Properties predicted by machine learning for materials that may not exist.

With ML-r2SCAN+U, we obtain for monoclinic U3Zn2CoAs4O21 (C2/c, #15) an effective mass of holes of 23.4 m_0.
With ML-r2SCAN+rVV10, we obtain for C3H4N2OS (P21/c) an effective mass of holes of 5.0 m_0.
Calculations on orthorhombic BaBeZr2N4 (Cmcm, #63) with ML-r²SCAN yield an effective mass of holes of 1.06 m_0.
With ML-r2SCAN+U, we obtain for Cs2Co(SO4)2·6H2O (P21/c) an effective mass of holes of 25.8 m_0.
With ML-HSE06 with spin-orbit coupling where it matters, averaged at 300 K, over all directions, we obtain for cubic Cu3TaTe4 (P-43m, #215) a HSE06 mean hole effective mass mh* of 0.51 m_0.
With ML-r²SCAN, we obtain for tetragonal Sr19O18(O2) (P4/n, #85) an effective mass of holes of 2.73 m_0.
With ML-r²SCAN, we obtain for triclinic C13H22N2O (P-1, #2) an effective mass of holes of 12.2 m_0.
With ML-r²SCAN, we obtain for Zn3V2O8 (C2/c) an effective mass of holes of 3.5 m_0.
Calculations on monoclinic Ba5Ce3Pd2I2O20 (P2/c, #13) with ML-r²SCAN yield an effective mass of holes of 6.0 m_0.
Calculations on Sr16PdTi7O32 (P4/mmm) with ML-r²SCAN yield an effective mass of holes of 2.40 m_0.
Calculations on monoclinic K2LiNpS4 (P2/m, #10) with ML-r2SCAN, averaged at 300 K, over all directions yield a direction-averaged hole mass of 3.6 m_0.
With ML-r2SCAN+rVV10, we obtain for trigonal AlSi8As (P312, #149) an effective mass of holes of 0.38 m_0.